* orthorhombic NdSc₃Ge₈Ir₈ (space group Amm2, no. 38): ML-r2SCAN width of the hyperbolic region 0.00 eV
* monoclinic Pd₄CuGa (space group C2/m, no. 12): ML-r²SCAN+D4 D(E_F) 0.34 per eV per atom